Calculated results with some random noise added

At the approximate HSE06 level, the Zr–vacancy complex (Zr<sub>Hf</sub>–V<sub>Hf</sub>) in ferroelectric orthorhombic HfO<sub>2</sub> (remark: Zr_Hf–v_Hf(0) has rearranged away from the named sites; the host may rearrange around Zr_Hf–v_Hf(0); the host may rearrange around Zr_Hf–v_Hf(-1); Zr_Hf–v_Hf can rearrange into a lower defect) shows a transition level above valence band (0/-1) of 1.81 eV.
According to approximate HSE06, the Si–vacancy complex (Si<sub>Al</sub>–V<sub>La</sub>) in rhombohedral LaAlO<sub>3</sub> (R-3c) (remark: the host may rearrange around Si_Al–v_La(+2); a lower state of Si_Al–v_La(+2) may be missing; the host may rearrange around Si_Al–v_La(+1)) has a transition level above valence band (+2/+1) of -0.19 eV.
According to approximate HSE06, the vacancy–vacancy complex (V<sub>Mo</sub>–V<sub>Mo</sub>) in 2H-MoS<sub>2</sub> (P6<sub>3</sub>/mmc) (remark: v_Mo–v_Mo(-1) can rearrange into a lower defect; v_Mo–v_Mo can rearrange into a lower defect; the host may rearrange around v_Mo–v_Mo(-1)) has a transition level above valence band (-1/-2) of 0.68 eV.
At the approximate HSE06 level, the Cl–H complex (Cl<sub>Se</sub>–H<sub>i</sub>) in 2H-WSe<sub>2</sub> (P6<sub>3</sub>/mmc) shows a transition level above valence band (+1/0) of 0.32 eV.
According to approximate HSE06, the Si–vacancy complex (Si<sub>B</sub>–V<sub>B</sub>) in BN (F-43m) has a transition level above valence band (+1/0) of 1.07 eV.
According to approximate HSE06, the As–F complex (As<sub>Si</sub>–F<sub>C</sub>) in 4H-SiC has a transition level above valence band (+2/+1) of 2.03 eV.
According to approximate HSE06, the C–vacancy complex (C<sub>Ga</sub>–V<sub>N</sub>) in wurtzite GaN (remark: C_Ga–v_N can rearrange into a lower defect) has a transition level above valence band (+2/+1) of 2.38 eV.
At the approximate HSE06 level, the Al–vacancy complex (Al<sub>Ti</sub>–V<sub>O</sub>) in tetragonal SrTiO<sub>3</sub> (I4/mcm) (remark: sensitive to the host's soft mode; the perfect host can distort, which the reference lacks) shows a transition level above valence band (+2/+1) of 0.53 eV.
At the approximate HSE06 level, the Li–H complex (Li<sub>Ga</sub>–H<sub>i</sub>) in β-Ga<sub>2</sub>O<sub>3</sub> (C2/m) shows a transition level above valence band (0/-1) of 1.82 eV.
According to approximate HSE06, the C–Mg complex (C<sub>O</sub>–Mg<sub>Si</sub>) in quartz (SiO<sub>2</sub>) (P3<sub>2</sub>21) (remark: C_O–Mg_Si(+2) has rearranged away from the named sites; C_O–Mg_Si(+2) may not be converged; C_O–Mg_Si(+1) may not be converged) has a transition level above valence band (+2/+1) of 3.16 eV.
According to approximate HSE06, the C–Si complex (C<sub>N</sub>–Si<sub>N</sub>) in beta-Si<sub>3</sub>N<sub>4</sub> (P6<sub>3</sub>/m) (remark: the host may rearrange around C_N–Si_N(+4); C_N–Si_N(+4) may not be converged; the host may rearrange around C_N–Si_N(+2)) has a transition level above valence band (+4/+2) of -0.22 eV.
According to approximate HSE06, the Ge–N complex (Ge<sub>In</sub>–N<sub>O</sub>) in cubic In<sub>2</sub>O<sub>3</sub> has a transition level above valence band (+3/0) of 1.22 eV.
According to approximate HSE06, the Sc–vacancy complex (Sc<sub>Al</sub>–V<sub>Al</sub>) in wurtzite AlN (P6<sub>3</sub>mc) (remark: Sc_Al–v_Al can rearrange into a lower defect) has a transition level above valence band (-2/-3) of 3.09 eV.
According to approximate HSE06, the Ga–Ti complex (Ga<sub>Hf</sub>–Ti<sub>Hf</sub>) in HfZrO<sub>4</sub> (Pc) (ordered alloy phase) has a transition level above valence band (-1/-2) of 4 eV.
At the approximate HSE06 level, the vacancy–vacancy complex (V<sub>Ca</sub>–V<sub>Ca</sub>) in fluorite CaF<sub>2</sub> (remark: v_Ca–v_Ca(-3) may not be converged; v_Ca–v_Ca(-4) may not be converged) shows a transition level above valence band (-3/-4) of 3.96 eV.
According to approximate HSE06, the F–Sc complex (F<sub>O</sub>–Sc<sub>Mg</sub>) in MgO (Fm-3m) has a transition level above valence band (+2/+1) of 5.54 eV.
According to approximate HSE06, C on P's site next to Zn on In's site in zinc-blende InP (F-43m) (remark: C_P–Zn_In(+3) has rearranged away from the named sites; C_P–Zn_In(+2) can rearrange into a lower defect; the host may rearrange around C_P–Zn_In(+2); at or just beyond a band edge in HSE06) has a transition level above valence band (+3/+2) of -0.5 eV.
According to approximate HSE06, the vacancy–H complex (V<sub>Y</sub>–H<sub>i</sub>) in bixbyite Y<sub>2</sub>O<sub>3</sub> has a transition level above valence band (-2/-4) of 5.23 eV.
At the approximate HSE06 level, the As–C complex (As<sub>Ge</sub>–C<sub>Ge</sub>) in alpha-Ge shows a transition level above valence band (+1/0) of 0.66 eV.
At the approximate HSE06 level, P on Si's site next to interstitial F in zinc-blende SiGe (F-43m) (an ordered alloy) (remark: P_Si–F_i(+2) can rearrange into a lower defect) shows a transition level above valence band (+2/0) of -0.1 eV.
According to approximate HSE06, the F–Ga complex (F<sub>O</sub>–Ga<sub>Al</sub>) in theta-Al<sub>2</sub>O<sub>3</sub> (C2/m) has a transition level above valence band (+1/-1) of 4.99 eV.
According to approximate HSE06, the La–La complex (La<sub>Zr</sub>–La<sub>Zr</sub>) in zircon (ZrSiO<sub>4</sub>) has a transition level above valence band (-1/-2) of 0.69 eV.
At the approximate HSE06 level, the Ag–S complex (Ag<sub>Zn</sub>–S<sub>O</sub>) in wurtzite ZnO (P6<sub>3</sub>mc) shows a transition level above valence band (+3/0) of 0.41 eV.
At the approximate HSE06 level, the vacancy–H complex (V<sub>Zn</sub>–H<sub>i</sub>) in ZnTe (F-43m) shows a transition level above valence band (0/-1) of 0.35 eV.
According to approximate HSE06, Ga on As's site next to O on As's site in zinc-blende GaAs (F-43m) has a transition level above valence band (0/-1) of 1.13 eV.
At the approximate HSE06 level, a vacancy of Cd next to a vacancy of Te in zinc-blende CdTe (F-43m) shows a transition level above valence band (+2/0) of -0.42 eV.
According to approximate HSE06, the F–O complex (F<sub>O</sub>–O<sub>N</sub>) in sinoite (Si<sub>2</sub>N<sub>2</sub>O) has a transition level above valence band (+2/0) of 2.73 eV.
At the approximate HSE06 level, the N–N complex (N<sub>O</sub>–N<sub>O</sub>) in tetragonal rutile SnO<sub>2</sub> shows a transition level above valence band (-1/-2) of 3.01 eV.
According to approximate HSE06, the O–Re complex (O<sub>S</sub>–Re<sub>W</sub>) in tungstenite (WS<sub>2</sub>) (P6<sub>3</sub>/mmc) has a transition level above valence band (+1/0) of 0.76 eV.
At the approximate HSE06 level, N on O's site next to interstitial H in cubic Sc2O3 (Ia-3) shows a transition level above valence band (+3/0) of 1.77 eV.
At the approximate HSE06 level, N on O's site next to Si on Hf's site in HfSiO4 (I41/amd) shows a transition level above valence band (-2/-3) of 6.71 eV.
At the approximate HSE06 level, the As–Si complex (As<sub>Si</sub>–Si<sub>i</sub>) in Si-I (remark: As_Si–Si_i(0) has rearranged away from the named sites; As_Si–Si_i(-1) has rearranged away from the named sites) shows a transition level above valence band (0/-1) of 1.16 eV.